Calculated results with some random noise added

1. bixbyite Sc2O3, F_O-F_O complex: approximate HSE06 Fermi-level-dependent binding energy at mid-gap 0 eV
2. silicon, As_Si-N_Si pair: approximate HSE06 charge-neutral pair binding energy 2.44 eV
3. Hf0.5Zr0.5O2 in hafnia's polar orthorhombic form, with Hf and Zr in alternate (001) planes, complex of Ti substituting for Hf and Y occupying one Hf site at nearest-neighbour separation: approximate HSE06 charge-conserving binding energy for Ti_Hf(-2) + Y_Hf(-1) → Ti_Hf–Y_Hf(-3) -0.18 eV
4. C (space group Fd-3m), complex of S at a C site and a C atom at an interstitial site: approximate HSE06 binding energy (positive if they attract) (S_C(+2) + C_i(0) → S_C–C_i(+2)) 1.36 eV
5. monoclinic ZrO2, nearest-neighbour configuration of La occupying one Zr site and Sc at a site normally held by Zr: approximate HSE06 (remark: the host may rearrange around La_Zr–Sc_Zr(+1); a lower state of La_Zr–Sc_Zr(+1) may be missing; the host may rearrange around La_Zr(+1)) association energy for La_Zr(+1) + Sc_Zr(0) → La_Zr–Sc_Zr(+1) 1.55 eV
6. cubic Y2O3 (space group Ia-3), germanium at an yttrium site next to a nitrogen atom occupying an oxygen site: approximate HSE06 (remark: some electrons of Ge_Y–N_O(-3) may be the host's own; some electrons of Ge_Y(-2) may be the host's own) reaction energy gain for Ge_Y(-2) + N_O(-1) → Ge_Y–N_O(-3) 0.28 eV
7. monoclinic HfO2, nearest-neighbor pair of interstitial hydrogen and scandium substituting for hafnium: approximate HSE06 stabilization energy of the pair in Sc_Hf(-1) + H_i(+1) → Sc_Hf–H_i(0) 0.35 eV
8. zinc-blende GaAs (space group F-43m), Si on As's site next to interstitial Li: approximate HSE06 binding energy (positive if they attract) (Si_As(-1) + Li_i(+1) → Si_As–Li_i(0)) -0.07 eV
9. sapphire (Al2O3), nitrogen atom occupying an oxygen site beside magnesium substituting for aluminum: approximate HSE06 (remark: Mg_Al–N_O(-2) is lower with its parts further apart) binding energy (positive if they attract) (Mg_Al(-1) + N_O(-1) → Mg_Al–N_O(-2)) -0.69 eV
10. β-Ga2O3, single Zn atom replacing Ga with the In-on-Ga substitution as its nearest neighbour: approximate HSE06 pair binding energy (In_Ga(0) + Zn_Ga(+1) → In_Ga–Zn_Ga(+1)) 0.08 eV
11. hafnon, HfSiO4, Al on Si's site next to Al on Si's site: approximate HSE06 binding energy (positive if they attract) (between neutral defects) 0.56 eV
12. wurtzite GaN, single N vacancy adjacent to As at a site normally held by N: approximate HSE06 binding energy for E_F pinned at mid-gap 0.58 eV
13. bixbyite In2O3, single C atom replacing O as a nearest neighbour of Zr occupying one In site: approximate HSE06 (remark: the host may rearrange around C_O–Zr_In(+5); C_O–Zr_In(+5) may not be converged; the host may rearrange around C_O(+4)) energy gain upon C_O(+4) + Zr_In(+1) → C_O–Zr_In(+5) -1.7 eV
14. β-Si3N4 (space group P63/m), B_Si substitutional defect as a nearest neighbour of a single Hf atom replacing Si: approximate HSE06 pair binding energy (B_Si(-1) + Hf_Si(0) → B_Si–Hf_Si(-1)) 0.29 eV
15. sinoite (Si2N2O), V_Si defect with the O monovacancy as its nearest neighbour: approximate HSE06 (remark: v_Si can rearrange into a lower defect) complex binding energy for total charge 0 3.27 eV
16. rutile SnO2, Al occupying one Sn site and F occupying one O site on neighbouring sites: approximate HSE06 binding energy (positive if they attract) (Al_Sn(0) + F_O(+1) → Al_Sn–F_O(+1)) -0.23 eV